Q: What does ML-r2SCAN+rVV10 give for BL Nb2AgSe4 (remark: this method failed a lab check)?
A: The separation energy per unit area is 0.41 J/m^2.

Task: estimate the ML-r2SCAN+rVV10 result for BL CoBr3 (remark: this method failed a lab check).
Answer: separation energy per unit area 0.22 J/m^2

Q: What does ML-r2SCAN+rVV10 give for BL ZrHfS4 (remark: this method failed a lab check)?
A: The separation energy per unit area is 0.27 J/m^2.

Q: What does ML-r2SCAN+rVV10 give for BL NbPtP5 (remark: this method failed a lab check)?
A: The separation energy per unit area is 0.44 J/m^2.

Task: estimate the ML-r2SCAN+rVV10 result for bilayer Cu3Se2O6Cl2 (remark: this method failed a lab check).
Answer: separation energy per unit area 0.27 J/m^2

Q: What does ML-r2SCAN+rVV10 give for bilayer RuOCl2 (remark: this method failed a lab check)?
A: The separation energy per unit area is 0.27 J/m^2.

Q: What does ML-r2SCAN+rVV10 give for BL ZrIrSe4 (remark: this method failed a lab check)?
A: The separation energy per unit area is 0.36 J/m^2.

Task: estimate the ML-r2SCAN+rVV10 result for BL ThSe2Br2 (remark: this method failed a lab check).
Answer: separation energy per unit area 0.22 J/m^2

Q: What does ML-r2SCAN+rVV10 give for BL BaSbSe2F (remark: this method failed a lab check)?
A: The separation energy per unit area is 0.33 J/m^2.

Task: estimate the ML-r2SCAN+rVV10 result for BL Nb3SiTe6 (remark: this method failed a lab check).
Answer: separation energy per unit area 0.36 J/m^2

Q: What does ML-r2SCAN+rVV10 give for BL Co(OH)2 (remark: this method failed a lab check)?
A: The separation energy per unit area is 0.62 J/m^2.

Q: What does ML-r2SCAN+rVV10 give for bilayer MnO (remark: this method failed a lab check)?
A: The separation energy per unit area is 0.43 J/m^2.